Surrogate-model predictions

{"compound": "monoclinic HfO2", "system": "As_Hf-Cu_Hf pair", "method": "estimated HSE06", "binding energy for As_Hf(+1) + Cu_Hf(-1) → As_Hf–Cu_Hf(0) [eV]": 0.85}
{"compound": "α-Al2O3", "system": "nearest-neighbour pair of Ba on the Al sublattice and the C_O substitutional defect", "method": "ML-predicted HSE06", "fixed-charge binding energy for Ba_Al(+1) + C_O(+4) → Ba_Al–C_O(+5) [eV]": 5.49}
{"compound": "Cu2O", "space_group": "Pn-3m", "system": "Sc_Cu substitutional defect and one Be atom in place of a host Cu atom on neighbouring sites", "method": "ML-estimated HSE06", "binding energy with pair and constituents neutral [eV]": 0}
{"compound": "zinc-blende ZnS", "system": "O on S's site next to S on Zn's site", "method": "ML-estimated HSE06", "complex binding energy with E_F at mid-gap [eV]": 0.87}
{"compound": "zinc-blende InP", "system": "complex of beryllium replacing an indium atom and gallium in place of one phosphorus atom", "method": "estimated HSE06", "complex binding energy, Be_In(-1) + Ga_P(0) → Be_In–Ga_P(-1) [eV]": 0.48}
{"compound": "wurtzite ZnO", "system": "Ge on Zn's site next to interstitial Li", "method": "ML-estimated HSE06", "equilibrium binding energy at the conduction band's bottom [eV]": 0.09}
{"compound": "4H-SiC", "system": "Cl_Si-Be_i complex", "method": "surrogate HSE06", "binding energy (positive if they attract) (Fermi level at the conduction band's bottom) [eV]": 2.53}
{"compound": "SiGe, ordered as zinc blende (the real alloy is random)", "system": "complex of one Bi atom in place of a host Si atom and substitutional Mg on the Ge site at nearest-neighbour separation", "method": "estimated HSE06", "stabilization energy of the pair in Bi_Si(+1) + Mg_Ge(-2) → Bi_Si–Mg_Ge(-1) [eV]": 1.16}
{"compound": "silicon", "system": "Mo_Si-Co_i pair", "method": "ML-HSE06", "binding energy (attraction positive) for Mo_Si(0) + Co_i(0) → Mo_Si–Co_i(0) [eV]": 0.51}
{"compound": "wurtzite GaN", "system": "Ge occupying one Ga site in the first coordination shell of one Hf atom in place of a host Ga atom", "method": "surrogate HSE06", "binding energy of the complex formed via Ge_Ga(+1) + Hf_Ga(+1) + 2 e⁻ → Ge_Ga–Hf_Ga(0) [eV]": -0.43}
{"compound": "CaF2", "space_group": "Fm-3m", "system": "Y on Ca's site next to a vacancy of F", "method": "surrogate HSE06", "binding energy of the complex formed via Y_Ca(+1) + v_F(-1) → Y_Ca–v_F(0) [eV]": 1.38}
{"compound": "monoclinic ZrO2", "system": "pair made of vanadium in an interstitial position and H in an interstitial position", "method": "estimated HSE", "binding energy (positive if they attract) (H_i(+1) + vanadium_i(+2) → H_i–vanadium_i(+3)) [eV]": -0.24}
{"compound": "crystalline InGaZnO4, with Ga and Zn ordered in rows", "system": "substitutional Mg on the Zn sublattice paired with a Se atom occupying an O site", "method": "surrogate HSE06", "fixed-charge binding energy for Mg_Zn(0) + Se_O(+4) → Mg_Zn–Se_O(+4) [eV]": -0.05}
{"compound": "hafnon (HfSiO4)", "system": "Ba_Hf-P_Si pair", "method": "ML-HSE06", "defect-pair binding energy for Ba_Hf(-2) + P_Si(-3) → Ba_Hf–P_Si(-5) [eV]": -1.19}
{"compound": "c-In2O3", "system": "nearest-neighbour configuration of Si substituting for In and interstitial Co", "method": "ML-estimated HSE06", "binding energy (positive if they attract) (Fermi level at the conduction band's bottom) [eV]": 0.16}
{"compound": "B1 MgO", "system": "As_O-S_O pair", "method": "surrogate HSE06", "binding energy (attraction positive) for As_O(+3) + S_O(0) → As_O–S_O(+3) [eV]": 1.45}
{"compound": "α-quartz SiO2", "space_group": "P3221", "system": "single K atom replacing Si directly beside Sn occupying one Si site", "method": "ML-predicted HSE06", "binding energy (positive if they attract) (K_Si(0) + Sn_Si(0) → K_Si–Sn_Si(0)) [eV]": 0.83}
{"compound": "bixbyite Y2O3", "system": "Fe-on-Y substitution immediately neighbouring S at a site normally held by O", "method": "ML-predicted HSE06", "defect-pair binding energy for Fe_Y(0) + S_O(+2) → Fe_Y–S_O(+2) [eV]": 1.45}
{"compound": "β-Ga2O3", "system": "Cl_i-Mn_i pair", "method": "ML-predicted HSE06", "pair binding energy (Cl_i(0) + Mn_i(+1) → Cl_i–Mn_i(+1)) [eV]": 0.61}
{"compound": "β-Si3N4", "space_group": "P63/m", "system": "nearest-neighbor pair of an extra, interstitial Be atom and substitutional Sc on the Si sublattice", "method": "surrogate HSE06", "binding energy (positive if they attract) (Sc_Si(-1) + Be_i(0) → Sc_Si–Be_i(-1)) [eV]": 0.55}
{"compound": "wurtzite AlN", "system": "1NN complex of a single Li interstitial with the As-on-N substitution", "method": "ML-predicted HSE06", "Fermi-level-dependent binding energy at the valence band's top [eV]": -0.9}
{"compound": "diamond-cubic Ge", "space_group": "Fd-3m", "system": "single Pt atom replacing Ge next to the Zn-on-Ge substitution", "method": "ML-predicted HSE06", "pair binding energy (Pt_Ge(+1) + Zn_Ge(-2) + h⁺ → Pt_Ge–Zn_Ge(0)) [eV]": 1.03}
{"compound": "rutile SnO2", "system": "Mo on Sn's site next to Zn on Sn's site", "method": "ML-estimated HSE06", "binding energy of the pair in charge state 0 [eV]": 2.22}
{"compound": "zinc-blende GaAs", "system": "C on As's site next to Hf on Ga's site", "method": "ML-predicted HSE06", "pair binding energy at total charge 0 [eV]": 0.5}
{"compound": "C", "space_group": "Fd-3m", "system": "N on C's site next to interstitial Cu", "method": "estimated HSE06", "complex binding energy with E_F at the conduction band's bottom [eV]": 1.88}
{"compound": "anatase TiO2", "space_group": "I41/amd", "system": "Mg_Ti-Zr_Ti pair", "method": "estimated HSE06", "fixed-charge binding energy for Mg_Ti(-2) + Zr_Ti(0) → Mg_Ti–Zr_Ti(-2) [eV]": -0.04}
{"compound": "Si2N2O", "space_group": "Cmc21", "system": "Ba on Si's site next to C on N's site", "method": "ML-predicted HSE06", "association energy for Ba_Si(+1) + C_N(+1) + h⁺ → Ba_Si–C_N(+3) [eV]": 2.21}
{"compound": "cubic Sc2O3", "space_group": "Ia-3", "system": "complex of substitutional La on the Sc sublattice and substitutional N on the O sublattice", "method": "estimated HSE06", "binding energy for all-neutral constituents [eV]": 0.13}
{"compound": "quartz-type GeO2", "system": "complex of substitutional B on the Ge sublattice and a Sc atom occupying a Ge site", "method": "ML-predicted HSE06", "binding energy (positive if they attract) (B_Ge(-1) + Sc_Ge(0) → B_Ge–Sc_Ge(-1)) [eV]": 1.04}
{"compound": "zinc-blende GaP", "space_group": "F-43m", "system": "Be occupying one Ga site paired with Ti occupying one Ga site at nearest-neighbour distance", "method": "ML-estimated HSE06", "binding energy (Fermi level at the conduction band's bottom) [eV]": -0.28}
{"compound": "2H-MoS2", "system": "C on Mo's site next to Si on Mo's site", "method": "surrogate HSE06", "pair binding energy at total charge -1 [eV]": 0.72}